Rough figures, taken from calculations and perturbed at random

At the approximate HSE06 hybrid DFT level, $\mathrm{Sr_{Hf}}$–$\mathrm{Ti_{Hf}}$ in o-hafnium oxide in Pca2$_1$, orthorhombic (remark: the host may rearrange around Sr_Hf–Ti_Hf(+2); the host may rearrange around Sr_Hf(+2); the host may rearrange around Ti_Hf(+2)) shows an E$_b$ for Fermi level at the host's own trapped hole's level (energy cost of separating the pair) of 0.27 eV.